Fr3Sb2Cl9 (#108)
functional: ML-r2SCAN+rVV10
total (electronic + ionic) dielectric constant: 11

BaSrCa5Bi2SiO6 (R3m)
functional: ML-r²SCAN
total (electronic + ionic) dielectric constant: 18

TlH2PO3 (Pna21)
functional: ML-r²SCAN
total (electronic + ionic) dielectric constant: 9

Fr3Rb21Tc8Te40 (#198)
functional: ML-r²SCAN
total (electronic + ionic) dielectric constant: 10

Ti2Tl4CuAu3S8 (#38)
functional: ML-r2SCAN and HSE06
total (electronic + ionic) dielectric constant: 20

Na3HfVSi3O12 (#9)
functional: ML-HSE06
total (electronic + ionic) dielectric constant: 11

HfTiAg4O6 (#11)
functional: ML-r²SCAN
total (electronic + ionic) dielectric constant: 20

sodium lutetium tetrafluoride (#8)
functional: ML-r²SCAN
total (electronic + ionic) dielectric constant: 8

Sr3WN4 (#15)
functional: ML-r²SCAN
total (electronic + ionic) dielectric constant: 12

Y2Zr8O19 (#115)
functional: ML-r²SCAN
total (electronic + ionic) dielectric constant: 42

CaCo2(PO4)2 (#2)
functional: ML-r2SCAN+U and HSE06
total (electronic + ionic) dielectric constant: 7

Al4Se3S (#186)
functional: ML-r2SCAN and r2SCAN+rVV10
total (electronic + ionic) dielectric constant: 8

BiFeWO6 (Pna21)
functional: ML-r2SCAN, with HSE06's ε∞
total (electronic + ionic) dielectric constant: 48

Zr3Si2Mo2O17 (P21/m)
functional: ML-HSE06
total (electronic + ionic) dielectric constant: 9

CuBiGe2Te4 (#1)
functional: ML-r2SCAN+rVV10
total (electronic + ionic) dielectric constant: 86

CsNb3O8 (#15)
functional: ML-HSE06
total (electronic + ionic) dielectric constant: 19

CuGa2AsS2 (#119)
functional: ML-r2SCAN and r2SCAN+rVV10
total (electronic + ionic) dielectric constant: 12

MgTaF7 (#11)
functional: ML-r2SCAN0
total (electronic + ionic) dielectric constant: 5.9

TaVCrGeO6 (#2)
functional: ML-GGA-PBEsol
total (electronic + ionic) dielectric constant: 21

CaV4O9 (#85)
functional: ML-PBEsol+U
total (electronic + ionic) dielectric constant: 8

NiMn5O12 (#12)
functional: ML-r2SCAN+U+rVV10 and HSE06
total (electronic + ionic) dielectric constant: 14

Cu2FeSbO6 (#1)
functional: ML-r2SCAN+U, with HSE06's ε∞
total (electronic + ionic) dielectric constant: 14

Zr9Si9Ni2Ge4O46 (#107)
functional: ML-r²SCAN
total (electronic + ionic) dielectric constant: 13

LaTlWO6 (#149)
functional: ML-r²SCAN
total (electronic + ionic) dielectric constant: 34